Estimated by a model fitted to DFT

When P-3m1 Ba3MgNb2O9(01-11) on Fm-3m BaO(100) is calculated with estimated r²SCAN+rVV10, the ideal work of separation is 2.7 J/m^2.

We ran estimated r²SCAN+rVV10 on Cu₃Al (001) on top of SrCaSn (001) (remark: this method failed a lab check: work of separation) and found that its ideal work of separation is 1.72 J/m^2.

We ran estimated r²SCAN+rVV10 on P6322 Ni3N(0001) on R-3m CuRhO2(10-14) (remark: this method failed a lab check: work of separation) and found that its ideal work of separation is 2.78 J/m^2.

We ran estimated r²SCAN+rVV10 on CoPt (001) on top of NdRhO₃ (100) (remark: this method failed a lab check: work of separation) and found that its ideal work of separation is 3.25 J/m^2.

We ran estimated r²SCAN+rVV10 on a film of W (110) on BaF₂ (111) (fluorite type) (remark: this method failed a lab check: a work of adhesion's change between two substrates) and found that its ideal work of separation is 0.73 J/m^2.

When P63/mmc Ta2GaC(0001) on Fd-3m SrPd2(111) is calculated with estimated r²SCAN+rVV10, the ideal work of separation is 2.79 J/m^2.

When RbHoO₂ (0001) on top of KCuO₂ (110) is calculated with estimated r²SCAN+rVV10, the ideal work of separation is 0.64 J/m^2.

We ran estimated r²SCAN+rVV10 on MnIr (112) on top of VRh₃ (100) and found that its ideal work of separation is 4.73 J/m^2.

When Ta₂Se₃ (101̄) on top of TiTe₂ (0001) is calculated with estimated r²SCAN+rVV10, the ideal work of separation is 0.32 J/m^2.

We ran estimated r²SCAN+rVV10 on Pm-3m MgAu(111) on P6/mmm NbAu2(11-20) and found that its ideal work of separation is 2.57 J/m^2.

When HfSiO₄ (110) on top of Al₄CO₄ (010) is calculated with estimated r²SCAN+rVV10, the ideal work of separation is 1.39 J/m^2.

When GdScO₃ (100) on top of Cu₃NbSe₄ (110) is calculated with estimated r²SCAN+rVV10, the ideal work of separation is 0.99 J/m^2.